Estimates, from a fitted model

For each compound: ML-estimated Debye temperature Θ_D [K]; ML-estimated volume per atom [Å³/atom]
LaCu$_3$P: 303 16.42
Eu(AlZn)$_2$: 307 20.3
Er$_2$NbTe$_5$Pd$_3$Pb$_2$: 170 25.2
Zr$_{0.8}$Ti$_{3.2}$Pd$_2$O: 296 14.74
In$_{0.35}$Sn$_{0.65}$Te: 187 31.4
ScLaGa: 250 26.2
Ba$_4$CrRu$_3$O$_{12}$: 353 13.59
Sm$_2$S$_2$O$_7$: 386 13.17
Fe$_{1.23}$Sb$_{0.77}$O$_4$: 599 10.68
TiCo$_2$S$_{10}$Ir$_4$: 330 16.44
Pt$_{1.6}$Rh$_{4.4}$: 421 14.09
K$_2$Ti$_3$Bi$_4$O$_{12}$: 318 14.42
NiCu$_3$Ru$_4$O$_{12}$: 453 10.02
La2GeNi9: 349 14.55
Li$_4$Pd$_3$Si: 280 13.96
Gd$_5$CuMg$_3$: 202 27.6
MgSiPd [F-43m]: 347 16.02
Ti$_{0.91}$Al$_{0.09}$: 421 17.35
SeRuIn: 252 19.76
KGaH$_8$N$_4$: 370 10.42
Ti3AlNO: 633 12.01
Li$_{0.88}$Nb$_3$O$_{0.26}$P$_{3.74}$: 430 15.88
MgSbPt [F-43m]: 259 20.4
Eu$_3$B$_7$IO$_{13}$: 409 12.72